# Estimates from a network trained on simulations

ML-r²SCAN predicts that SnSr<sub>2</sub> in Pnma has an elastic stiffness constant C<sub>12</sub> of 17 GPa.